Estimates, from a fitted model

# ML-estimated lattice component of the thermal conductivity [W/(m K)]; ML-estimated shear modulus G [GPa]
CaGa5Br | 1.86 26.7
AuMnTa | 8.0 79
Sb6IrPd | 2.31 40.2
NdTe2Cu | 0.98 27.6
Ag7BaSb3 | 0.402 18.9
AlCuGd | 4.25 41.7
Sn3La5 | 1.60 27.2
Sr0.94Ta0.24Nb3.76Sb12.08 | 1.68 51